Machine-learning estimates, not calculations

1. R-3m Bi2Te2S(0001) on P63/mmc BN(0001): ML-estimated r2SCAN+rVV10 work of interfacial separation 0.3 J/m2
2. NbPd3(001) on As2Te3(100): ML-estimated r2SCAN+rVV10 (remark: this method failed a lab check: work of separation) work of interfacial separation 3 J/m2